MgTiN₂ (Pna2₁) by ML-r²SCAN → frequency of the highest polar LO mode 843 cm-1
MgInAlS₄ (I-4) by ML-r²SCAN+rVV10 and r²SCAN → frequency of the highest polar LO mode 485 cm-1
Li₂WSe₄ (I-42m) by ML-r²SCAN and r²SCAN+rVV10 → frequency of the highest polar LO mode 410 cm-1
LaY₂Sc₃N₆ (R-3m) by ML-r²SCAN → frequency of the highest polar LO mode 606 cm-1